ML estimates

With ML-r2SCAN, we obtain for Gd2ZnPtO6 (space group R-3, rhombohedral) a largest gap in the vibrational density of states (VDOS) of 34 cm-1. With ML-r2SCAN+rVV10, we obtain for C10H8MnSe6 (space group C2/c, monoclinic) a vibrational free energy at 100 K of 164.7 meV atom⁻¹. Calculations on Cu3Sn4I (space group C2/m, monoclinic) with ML-r2SCAN+rVV10 yield a cohesive energy with SOC of 3.27 eV per atom. Calculations on Y3LaO6 (space group Cmc21, orthorhombic) with ML-r2SCAN yield a vibrational free energy at 600 K of -70 meV atom⁻¹.